| Formula | Space group | Theory | Remark | Highest Γ-point phonon frequency [cm-1] |
|---|---|---|---|---|
| chalcopyrite BeGeAs₂ | - | ML-r²SCAN | without LO-TO splitting | 544 |
| Zr₃Ta | #139 | ML-r²SCAN | without LO-TO splitting | 171 |
| Nb₂BMg | #63 | ML-r²SCAN | without LO-TO splitting | 618 |
| Ta₂LiN₃ | #12 | ML-r²SCAN | without LO-TO splitting | 655 |
| YLuCs₂Si₂S₈ | #5 | ML-r²SCAN | without LO-TO splitting | 578 |
| Cr3Si6Ag3Sn3Se14 | P4/n | ML-r²SCAN | without LO-TO splitting | 497 |
| ZrPdGe | Pm | ML-r²SCAN | without LO-TO splitting | 242 |
| TcP₃ | #62 | ML-r²SCAN | without LO-TO splitting | 523 |
| lithium amidoborane | #5 | ML-r2SCAN+rVV10 | without LO-TO splitting | 3557 |
| MnVOS2 | C2/m | ML-r²SCAN | without LO-TO splitting | 529 |
| ZnMgSi₂O₆ | #15 | ML-r²SCAN | without LO-TO splitting | 1044 |
| Tb₅Ge₃B | #193 | ML-r²SCAN | without LO-TO splitting | 436 |
| BiBa₄S₆ | #167 | ML-r²SCAN | without LO-TO splitting | 273 |
| Co₄La₄As₃O₂₀ | #33 | ML-r2SCAN+U | without LO-TO splitting | 791 |
| CaNi3(CO3)4 | Cm | ML-r2SCAN+U | without LO-TO splitting | 1553 |
| Li₂Si₂Sn₂CO₉ | #2 | ML-r2SCAN0 | without LO-TO splitting | 1561 |